ML estimates

At the ML-r²SCAN level, a (114) slab of Cr$_3$Pt$_{12}$Ge (chromium platinum germanide) (P4/mmm, tetragonal) shows an energy of adsorption of OOH (r²SCAN meta-GGA) of 3.2 eV. At the ML-r²SCAN level, a (01$\bar{1}$2) slab of Ni$_{17}$Nb$_6$O$_{32}$ (nickel niobium oxide) (R$\bar{3}$m, rhombohedral) shows a surface formation energy of 1.3 J/m^2. At the ML model of a dielectric-dependent hybrid + SOC level, the SrSn$_{0.75}$Zr$_{0.25}$O$_3$/CaSnO$_3$ heterojunction on KTa$_{0.75}$Sb$_{0.25}$O$_3$(001) (remark: this method failed a lab check) shows a conduction band discontinuity ΔE$_c$ (positive if higher in CaSnO$_3$) of -0.9 eV. At the ML-HSE06 + SOC level, the GaP$_{0.6875}$Sb$_{0.3125}$/GaSb$_{0.375}$As$_{0.625}$ heterojunction on InP(001) (remark: this method failed a lab check) shows a valence band discontinuity ΔE$_v$ (positive if higher in GaSb$_{0.3125}$P$_{0.6875}$) of -0.1 eV. At the ML-r²SCAN level, Ca$_2$BiSbO$_6$ (C2/m, monoclinic) shows an ε(0) of 28. According to ML-r²SCAN, Ta and Tc on each other's sites in Ta16AlTcIrW9 (Pmm2) (charge: 0) has an energy cost of swapping two nearby atoms of -0.2 eV. According to ML-HSE06, FeSO$_4$ (Cmcm, orthorhombic) has an optical permittivity ε$_{opt}$ of 2.9. According to an ML model of the study of a defect (r²SCAN, against HSE06's band edges, with one trapped carrier's self-interaction removed), Cl in an interstitial position in SiB$_2$O$_5$ (Cmc2$_1$, orthorhombic) (remark: further charges may be stable) has an E$_f$(defect) at E$_F$ = (E$_V$ + E$_C$)/2 for the most favorable chemical potentials of 4.2 eV. According to ML-r²SCAN+rVV10 with HSE06 band edges, a film of orthorhombic LaYO$_3$(110) on tetragonal Cu$_2$CdSiTe$_4$(001) has a valence band discontinuity ΔE$_v$ (positive if higher in LaYO$_3$) of -2.2 eV. According to ML-r²SCAN, Ti and Ta on each other's sites in intermetallic TiTa (Fd$\bar{3}$m, cubic) (charge: 0) has an energy cost of swapping two nearby atoms of -0.1 eV. According to ML-r²SCAN+rVV10, TbSn2Te3 (P4mm) has a shear modulus of elasticity of 23 GPa. At the ML-r²SCAN+U level, HgFeMoO$_4$ (mercury iron molybdenum oxide) (I$\bar{4}$m2, tetragonal) shows a shear modulus of elasticity of 16 GPa. At the ML-r²SCAN+U level, a neutral O vacancy in TbCu3Fe4O12 (Im-3) (O-rich) shows an E$_f$ of 2.0 eV. According to ML-HSE06, LuSc(AlO3)2 (R-3) has a predicted VBM–CBM gap of 6.6 eV. According to ML-r²SCAN+rVV10, RbCI (R$\bar{3}$m, rhombohedral) has an electron effective mass of 0.8 m₀. At the ML-r²SCAN+rVV10 with HSE06 band edges level, Pm-3m SrTiO3(110) on Fm-3m BaF2(111) shows a valence band discontinuity ΔE$_v$ (positive if higher in SrTiO$_3$) of 3.0 eV. At the ML-r²SCAN level, Rb$_2$CeNi$_3$S$_6$ (rubidium cerium nickel sulfide) (Fmmm, orthorhombic) shows a predicted VBM–CBM gap of 0.6 eV. At the ML-r²SCAN level, a (001) slab of GaTh$_2$Si$_6$ (gallium thorium silicide) (C222, orthorhombic) shows a work function φ of 3.9 eV. At the ML-r²SCAN+rVV10 with HSE06 band edges level, hexagonal Mg(0001)/tetragonal BaHfN$_2$(001) (remark: this method failed a lab check) shows a Schottky barrier Φ$_n$ of 1.3 eV. According to ML-HSE06, La$_9$Cu$_3$Bi$_4$Pb$_2$O$_{23}$ (P4$_2$/m, tetragonal) has an optical permittivity ε$_{opt}$ of 5.0. According to ML-r²SCAN, Ti$_2$CaSe (titanium calcium selenide) (P4mm, tetragonal) has an ω$_p$ of 2.3 eV. According to ML-r²SCAN+rVV10 with HSE06 band edges, P-6m2 MoP(10-10) on 4H SiC(0001)A (remark: this method failed a lab check) has a Schottky barrier Φ$_n$ of 1.2 eV. At the ML-HSE06 level, N replacing O in AgZnAsO$_4$ (I$\bar{4}$, tetragonal) (remark: further charges may be stable) shows a (0/−) level relative to the valence band maximum of 2.0 eV. At the ML-r²SCAN with HSE06 band edges level, O on S's site in Sc3ONS2 (C2/m) (in the growth that favours it most) (remark: further charges may be stable) shows a ΔH$_f$ (E$_F$ = E$_{VBM}$ + E$_g$/2) of 1.0 eV.